Surrogate-model predictions

compound & functional & remark & work of separation [J/m²] \\
\hline
silver(111)/strontium fluoride (111) & ML-estimated r2SCAN+rVV10 & this method failed a lab check: a work of adhesion's change between two substrates & 0.43 \\
lead(001)/magnesium oxide (001) & ML-estimated r2SCAN+rVV10 & this method failed a lab check: a work of adhesion's change between two substrates & 0.38 \\
bismuth phosphate (10$\bar{1}$0) [P3$_{1}$21]/lutetium niobate (110) [C2/c] interface & ML-estimated r2SCAN+rVV10 & - & 1.15 \\
Ir$_{2}$Si(010) [Pnma]/CaPtO$_{3}$(110) [Cmcm] interface & ML-estimated r2SCAN+rVV10 & this method failed a lab check: work of separation & 2.95 \\